Estimated by a model fitted to DFT

| Crystal | Symmetry | System | Functional | Remark | Result |
|---|---|---|---|---|---|
| β-Ga₂O₃ | C2/m, #12 | C–Fe defect pair (Cᵢ–Fe_Ga) | ML-HSE06 | - | association energy for (Fe_Ga–Cᵢ)[1-] formed from Fe_Ga[1-] + Cᵢ[0] (> 0 is attractive) 0.53 eV |
| wurtzite AlN | P63mc | Hf on Al's site next to interstitial Cl | ML-estimated HSE06 | shallow levels aren't counted | (0/1-) defect level above the top of the valence band 5.21 eV |
| alpha-quartz SiO2 | P3221 | F on O's site next to interstitial vanadium (V, which isn't a vacancy) | ML-predicted HSE06 | shallow levels aren't counted | (2+/1+) defect level above the top of the valence band 2.59 eV |
| β-Si₃N₄ | - | Ca–Al defect pair (Ca_Si–Al_Si) | ML-predicted HSE06 | - | association energy for n-type limit, E_F = E_c (> 0 is attractive) -1.31 eV |
| wurtzite GaN | P63mc | Sn on Ga's site next to interstitial Li | ML-predicted HSE06 | - | association energy for (Sn_Ga–Liᵢ)[0] formed from Sn_Ga[1+] + Liᵢ[1+] + 2 e⁻ (> 0 is attractive) -0.13 eV |
| alpha-Al2O3 | R-3c | Ge on Al's site next to interstitial Cl | estimated HSE06 | shallow levels aren't counted | (1+/0) defect level above the top of the valence band 3.84 eV |
| As1 Ga1 | - | vacancy–As defect pair (Vac_As–As_Ga) | ML-predicted HSE06 | - | association energy for (As_Ga–Vac_As)[0] formed from As_Ga[1+] + Vac_As[1-] (> 0 is attractive) 1.47 eV |
| 4H-SiC | - | P–Ba defect pair (P_Si–Ba_Si) | estimated HSE06 | - | association energy for (Ba_Si–P_Si)[2+] formed from Ba_Si[1+] + P_Si[1+] (> 0 is attractive) 0.08 eV |
| Hf1 O2 | Pca2₁, #29 | Na–La defect pair (Na_Hf–La_Hf) | estimated HSE06 | shallow levels aren't counted | (2-/4-) defect level below the bottom of the conduction band 4.17 eV |
| ZrSiO4 | I41/amd | As on O's site next to In on Si's site | estimated HSE06 | shallow levels aren't counted | (1-/2-) defect level above the top of the valence band 3.61 eV |
| tetragonal SnO | P4/nmm, #129 | diffusion of interstitial Fe, charge state +2 | ML-predicted r2SCAN | - | migration barrier 0.67 eV |
| Cu2O | Pn-3m | Zr on Cu's site next to interstitial Ni | surrogate HSE06 | shallow levels aren't counted | (2+/1+) defect level above the top of the valence band 0.2 eV |
| diamond (C) | - | Na–Bi defect pair (Naᵢ–Bi_C) | ML-predicted HSE06 | shallow levels aren't counted | (2+/1+) defect level above the top of the valence band 2.14 eV |
| Mg1 O1 | - | Mn–Al defect pair (Mnᵢ–Al_Mg) | estimated HSE06 | shallow levels aren't counted | (4+/3+) defect level above the top of the valence band 1.35 eV |
| garnet Y₃Al₅O₁₂ | Ia3̄d, #230 | vacancy-mediated Cl diffusion on the O sublattice, charge state +1 | ML-r2SCAN | - | migration barrier 3.8 eV |
| hafnon (HfSiO₄) | - | Zr–Be defect pair (Zr_Si–Be_Hf) | ML-estimated HSE06 | - | association energy for neutral pair from neutral constituents (> 0 is attractive) 1.29 eV |
| monoclinic ZrO2 | P21/c | As on O's site next to Hf on Zr's site | ML-HSE06 | - | association energy for (As_O–Hf_Zr)[2+] formed from As_O[2+] + Hf_Zr[0] (> 0 is attractive) 0.09 eV |
| h-BN | P6₃/mmc, #194 | Si–N defect pair (Si_B–N_B) | ML-predicted HSE06 | - | association energy for (N_B–Si_B)[0] formed from N_B[0] + Si_B[0] (> 0 is attractive) 1.08 eV |
| zinc-blende AlAs | F-43m | Se on As's site next to a vacancy of As | ML-HSE06 | - | association energy for E_F = E_v + E_g/2 (> 0 is attractive) 0.18 eV |
| BeO | P63mc | Sb migration by the interstitial mechanism, wurtzite, charge 0 | ML-predicted r2SCAN | - | migration barrier 1.18 eV |
| bixbyite In₂O₃ | Ia3̄, #206 | vacancy-mediated Br diffusion on the O sublattice, charge state +1 | estimated HSE06 | - | migration barrier 2.8 eV |
| Si | - | Cu–vacancy defect pair (Cuᵢ–Vac_Si) | estimated HSE06 | - | association energy for (Vac_Si–Cuᵢ)[1-] formed from Vac_Si[2-] + Cuᵢ[1+] (> 0 is attractive) 2.03 eV |
| cubic Y2O3 | Ia-3 | Sb on Y's site next to interstitial Be | ML-estimated HSE06 | - | association energy for neutral pair from neutral constituents (> 0 is attractive) 1.42 eV |
| sinoite (Si₂N₂O) | - | Zr–Se defect pair (Zr_Si–Se_O) | ML-estimated HSE06 | - | association energy for (Se_O–Zr_Si)[3+] formed from Se_O[2+] + Zr_Si[0] + h⁺ (> 0 is attractive) 1.75 eV |